At the ML-r2SCAN+rVV10 level, a-B–W–O (29.1 at.% B, 6.8 at.% W and 64.1 at.% O) (remark: a learned potential made the glass) shows a volumetric mass density of 3.11 g/cc.

At the ML-r2SCAN+rVV10 with HSE06 band edges level, a Pd2Si (10-10)/trigonal La2O3 (0001) stack (remark: this method failed a lab check) shows an n-SBH of 2.11 eV.

According to ML-r2SCAN+rVV10, the ZrO2 (101) (tetragonal zirconia type)–Cu (001) interface (remark: this method failed a lab check) has a separation work of 1.05 J/m^2.

According to ML-r2SCAN+rVV10, a Ga2Te2Se(110) slab in No. 44 (from the bulk band edges) has an E_vac − E_VBM of 5.63 eV.

According to ML-r2SCAN on a learned potential's paths, Se migration by the vacancy mechanism in BeSeO4 in P3121 (charge: 3, path: the easiest) has a diffusion barrier of 1.91 eV.

According to ML-r2SCAN+rVV10, C16H14ClNO3S in No. 1 has an electron effective mass m* of 8.0 m₀.

According to ML-r2SCAN+rVV10 with HSE06 band edges, Y (10-10)/ML MoSSe (Se side down) (remark: this method failed a lab check) has an n-SBH of 0.72 eV.

According to ML-r2SCAN, an isolated Ta impurity in α-aluminum has an enthalpy of dissolution of the solute from its elemental form of -0.74 eV.

According to ML-r2SCAN, Si and Ti on each other's sites in SiTi2O6 in C2/c (charge: 0) has an energy cost of swapping two nearby atoms of 1.31 eV.

At the ML-r2SCAN level, the (20-21) surface of Ta4C2AsP in P-6m2 shows a surface formation energy of 2.03 J/m^2.

According to ML-HSE06, substitutional Al on the Be site (AlBe) in Be2GeSiAs4 in No. 82 (remark: further charges may be stable) has a (+1/0) donor level above the valence band of 1.24 eV.

At the ML-r2SCAN level, Ca3Cu21Bi4Br4O32 in No. 11 shows a plasma energy of 0.83 eV.

According to ML-r2SCAN+rVV10, Pt3Sn (111)/ML ZrS3 has an unrelaxed W_sep of 0.86 J/m^2.

At the ML-r2SCAN level, a barium peroxide(001) slab in No. 139 (from the bulk band edges) shows an E_vac − E_VBM of 4.65 eV.

At the ML-r2SCAN level, a TaCr(110) slab in No. 221 shows a workfunction of 4.72 eV.

At the ML-r2SCAN level, CsKGa2H8 in No. 166 shows a formation energy from the elements of -0.24 eV/atom.

According to ML-r2SCAN+rVV10, Ti (10-10)/NbBO4 (110) (remark: this method failed a lab check) has an ideal work of separation (W_sep) of 3.63 J/m^2.

According to an ML model of the study of adsorption in HSE06+D4 (starting from r2SCAN+rVV10's structures), a K3Na(SeO3)2(10-12) slab in No. 164 has a ΔE_O* (HSE06+D4) of 3.10 eV.

According to ML-r2SCAN, the Bi_Zr + Zr_Bi antisite pair in ZrBi in No. 194 (charge: 0) has an energy cost of swapping two nearby atoms of 4.28 eV.

According to ML-r2SCANh, LiTaOF4 in No. 85 has a static dielectric constant of 6.41.

According to ML-r2SCAN with HSE06 band edges, H-terminated diamond (111) covered by ZrZn (remark: this method failed a lab check) has an n-SBH of 4.67 eV.

At the ML-r2SCAN+rVV10 with HSE06 band edges level, substitutional S on the Cl site (SCl) in C8H8Cl2N2 in No. 14 (remark: further charges may be stable) shows a (0/-1) acceptor level above the valence band of 2.36 eV.

At the ML-HSE06 level, a cobalt chromate(110) slab in No. 63 (from the bulk band edges) shows an E_vac − E_VBM of 9.42 eV.

At the ML-r2SCAN+rVV10 level, a-Zn–Ga–W–O (20.7 at.% Zn, 12 at.% Ga, 7.2 at.% W and 60.2 at.% O) (remark: a learned potential made the glass) shows a modulus of elasticity in tension of 73 GPa.

According to ML-r2SCAN+rVV10, CsKZnSe2 in No. 15 has a hole effective mass mp* of 1.88 m₀.

At the ML-r2SCAN+U level, Cs2MoF7 in No. 15 (calculated at 300 K) shows a phonon thermal conductivity of the isotopically pure crystal of 0.52 W/m·K.

According to ML-r2SCAN, a neutral S monovacancy (v_S) in AgVS2 in No. 164 (under sulfur-rich conditions) has a ΔEf of 2.35 eV.

According to ML-r2SCAN, ZnO (10-10) covered by YSb has an interfacial energy per unit area (γ_int) of -1.89 J/m^2.

According to ML-r2SCAN, Bi2Mn4O17 in No. 2 has an optical dielectric constant of 5.09.

At the ML-r2SCAN level, Ce8ScNbSi2B18 in No. 46 shows a bulk modulus B0 of 140 GPa.

According to ML-r2SCAN, LaYIn14Ir4 in No. 15 has a bulk modulus B0 of 89 GPa.

At the ML-HSE06+SOC level, the junction between In0.4375Al0.4375Ga0.125As and In0.75Al0.25As0.125P0.875 on a (001) InP substrate (remark: this method failed a lab check) shows a valence band step from the second layer to the first layer of 0.23 eV.